Machine-learning estimates, not calculations

Compound  Space group  Case  Theory  Remark  Result
diamond cubic Si  -  complex of an extra, interstitial Li atom and an extra, interstitial N atom  ML-estimated HSE06  shallow levels aren't counted  ε(+1/0) above the valence band maximum 0.17 eV
HfZrO4  Pc  one La atom in place of a host Zr atom as a nearest neighbour of an interstitial Mn atom, an ordered alloy  ML-HSE06  -  fixed-charge binding energy (q = +3) 0.94 eV
C  Fd-3m  interstitial hydrogen paired with an extra, interstitial manganese atom  estimated HSE06  shallow levels aren't counted  +2/+1 ionization level above the VBM 0.79 eV
monoclinic Ga2O3  -  Zn in place of one Ga atom beside Ag on the Ga site  ML-estimated HSE06  -  neutral-state association energy 0.53 eV
quartz-type GeO2  -  complex of S at an O site and an extra, interstitial Li atom  estimated HSE06  shallow levels aren't counted  position of the +2/+1 level above the VBM 0.96 eV
3C-SiC  F-43m  nearest-neighbour configuration of the Cl_C substitutional defect and substitutional N on the Si site  estimated HSE06  -  binding energy associated with Cl_C(+1) + N_Si(+1) → Cl_C–N_Si(+2) 2.07 eV
bixbyite In2O3  Ia-3  substitutional C on the In site as a nearest neighbour of the F_O substitutional defect  estimated HSE06  -  association energy for C_In(+1) + F_O(+1) → C_In–F_O(+2) 0.7 eV
ZrO2  P42/nmc  interstitial Mo atoms in the 0 charge state, tetragonal  surrogate r2SCAN  -  migration energy 1.69 eV
quartz (SiO2)  P3221  nearest-neighbor pair of a potassium interstitial and a missing oxygen atom  ML-predicted HSE06  -  complex binding energy, v_O(0) + K_i(+1) → v_O–K_i(+1) 0.15 eV
InGaZnO4  P2/m  Lu on In's site next to interstitial Cr, an ordered alloy  surrogate HSE06  -  binding energy of the neutral pair 0.2 eV
rhombohedral LaAlO3  -  Be on La's site next to interstitial Cl  ML-estimated HSE06  shallow levels aren't counted  location of ε(+1/0) above the valence band edge 0.96 eV
beta-Si3N4  P63/m  P_Si-Zr_Si pair  surrogate HSE06  shallow levels aren't counted  location of ε(+1/-1) above the valence band edge 3.65 eV
sinoite (Si2N2O)  -  single Ni interstitial and P substituting for Si on neighbouring sites  ML-HSE06  -  binding energy (positive if they attract) (P_Si(-3) + Ni_i(0) → P_Si–Ni_i(-3)) 1.6 eV
periclase (MgO)  -  Cl on O's site next to Mn on Mg's site  ML-HSE06  shallow levels aren't counted  transition level below conduction band (+3/+2) 5.61 eV
α-Al2O3  -  P at a site normally held by O with one Ni atom in place of a host Al atom as its nearest neighbour  ML-HSE06  -  binding energy (positive if they attract) (Ni_Al(-1) + P_O(-1) → Ni_Al–P_O(-2)) 0.42 eV
HfO2  Pca21  Sr_Hf-F_i complex  ML-HSE06  -  energy gain upon Sr_Hf(0) + F_i(0) → Sr_Hf–F_i(0) 1.5 eV
hexagonal La2O3  -  O at an interstitial site adjacent to In substituting for La  ML-estimated HSE06  -  binding energy (positive if they attract) (In_La(0) + O_i(+2) → In_La–O_i(+2)) 0.33 eV
cubic InP  F-43m  nearest-neighbor pair of substitutional Cd on the In sublattice and Ca replacing an In atom  surrogate HSE06  shallow levels aren't counted  -1/-2 thermodynamic level (from VBM) 0.31 eV
2H-AlN  -  B on Al's site next to O on N's site  ML-predicted HSE06  shallow levels aren't counted  +1/-1 level, VBM-referenced 5.05 eV
zircon-type HfSiO4  -  Zn occupying one Si site with the C interstitial as its nearest neighbour  ML-predicted HSE06  -  binding energy of the +2 complex 3.97 eV
cubic GaAs  -  substitutional La on the Ga site immediately neighbouring the Se_As substitutional defect  ML-estimated HSE06  -  binding energy (positive if they attract) (between neutral defects) 0.22 eV
C54 TiSi2  -  Fe_Ti–V_Ti pair  ML-estimated r2SCAN  -  migration energy 4.23 eV
SiGe, ordered as zinc blende (the real alloy is random)  -  Al-on-Ge substitution adjacent to In substituting for Ge  estimated HSE06  -  neutral complex dissociation energy 0.02 eV
garnet Y3Al5O12  -  diffusing Sb interstitials carrying total charge -1  estimated r2SCAN  -  migration barrier 0.71 eV